Machine-learning estimates, not calculations

## YMg(110)/Y3Ge5(010) stack
ML-r2SCAN+rVV10 results
work of separation W_sep: 2 J/m^2

## Pt(111)/Ba2ZnN2(001) stack
ML-r2SCAN+rVV10 results
remark: this method failed a lab check: work of separation
work of separation W_sep: 1.6 J/m^2

## Se(10-10)/RbTmS2(10-11) stack
ML-r2SCAN+rVV10 results
work of separation W_sep: 0.4 J/m^2

## PrPt2(110)/Ti5Al2C3(0001) stack
ML-r2SCAN+rVV10 results
work of separation W_sep: 4.1 J/m^2

## Cmc21 Bi2SiO5(110) on Fd-3m Ge(100)
ML-r2SCAN+rVV10 results
work of separation W_sep: 1.1 J/m^2

## ilmenite-type CaSnO3(01-12)/NaRhO2(0001) stack
ML-r2SCAN+rVV10 results
work of separation W_sep: 0.9 J/m^2

## GdAlO3(110)/MgTiO3(0001) stack
ML-r2SCAN+rVV10 results
work of separation W_sep: 2.3 J/m^2

## Fd-3m LiGa(100) on Im-3m Li(111)
ML-r2SCAN+rVV10 results
work of separation W_sep: 1.4 J/m^2

## Pnma PdGe(101) on Pm-3m SrMg(100)
ML-r2SCAN+rVV10 results
work of separation W_sep: 2.2 J/m^2

## Ru4Si3(001)/Ag3Sn(100) stack
ML-r2SCAN+rVV10 results
work of separation W_sep: 2.4 J/m^2

## V(110)/HfO2(100) (polar orthorhombic hafnia structure) stack
ML-r2SCAN+rVV10 results
remark: this method failed a lab check: a work of adhesion's change between two substrates
work of separation W_sep: 2.8 J/m^2

## Zr2Si(101)/Ti4O5(100) stack
ML-r2SCAN+rVV10 results
work of separation W_sep: 2.8 J/m^2

## NbAu2(10-11)/CaO(100) stack
ML-r2SCAN+rVV10 results
remark: this method failed a lab check: work of separation
work of separation W_sep: 1.2 J/m^2

## SrS(100)/KF(100) stack
ML-r2SCAN+rVV10 results
work of separation W_sep: 0.3 J/m^2

## TaTe2(20-1)/Ba2PbO4(112) stack
ML-r2SCAN+rVV10 results
remark: this method failed a lab check: work of separation
work of separation W_sep: 0.4 J/m^2

## Cu2CdSnTe4(101)/PdS(100) stack
ML-r2SCAN+rVV10 results
work of separation W_sep: 1.1 J/m^2

## Ga(010)/Na2O(111) (antifluorite type) stack
ML-r2SCAN+rVV10 results
remark: this method failed a lab check: a work of adhesion's change between two substrates
work of separation W_sep: 0.7 J/m^2

## La(001)/IrO2(110) (rutile type) stack
ML-r2SCAN+rVV10 results
remark: this method has passed no lab check, and failed one on pairs that react
work of separation W_sep: 5.2 J/m^2

## SrY2O4(001)/AlF3(11-20) stack
ML-r2SCAN+rVV10 results
work of separation W_sep: 1.6 J/m^2

## NbPd3(101)/ScGe(111) stack
ML-r2SCAN+rVV10 results
work of separation W_sep: 3 J/m^2

## AgCl(100)/LaCuOSe(101) stack
ML-r2SCAN+rVV10 results
work of separation W_sep: 0.9 J/m^2

## YH2(111)/Ho(0001) stack
ML-r2SCAN+rVV10 results
work of separation W_sep: 2.1 J/m^2

## Pd(001)/B-ended HfB2(0001) (aluminium diboride type) stack
ML-r2SCAN+rVV10 results
remark: this method has passed no lab check, and failed one on pairs that react
work of separation W_sep: 4.6 J/m^2

## Os(0001)/Mo5Si3(101) (W5Si3 type) stack
ML-r2SCAN+rVV10 results
remark: this method has passed no lab check, and failed one on pairs that react
work of separation W_sep: 5.3 J/m^2

## P63/mmc Ru(10-11) on R-3c InF3(0001)
ML-r2SCAN+rVV10 results
remark: this method failed a lab check: work of separation
work of separation W_sep: 1 J/m^2

## Ag(111)/LaNi2(100) stack
ML-r2SCAN+rVV10 results
work of separation W_sep: 2.2 J/m^2

## MgPd(111)/SrHg(110) stack
ML-r2SCAN+rVV10 results
work of separation W_sep: 2.1 J/m^2

## Ti2InN(10-10)/TiB2(10-11) stack
ML-r2SCAN+rVV10 results
work of separation W_sep: 2 J/m^2

## P63/mcm Ta5N6(0001) on P-3c1 Mg4Ta2O9(0001)
ML-r2SCAN+rVV10 results
remark: this method failed a lab check: work of separation
work of separation W_sep: 3.8 J/m^2

## Ce(111) on Y-ended YB2(11−21) (aluminium diboride structure)
ML-r2SCAN+rVV10 results
remark: this method has passed no lab check, and failed one on pairs that react
work of separation W_sep: 1.9 J/m^2

## P6/mmm TaB2(10-11) on Ibam Ba2ZnBi2(011)
ML-r2SCAN+rVV10 results
remark: this method failed a lab check: work of separation
work of separation W_sep: 1.3 J/m^2

## SrS2(001)/Na2Te(111) stack
ML-r2SCAN+rVV10 results
work of separation W_sep: 0.3 J/m^2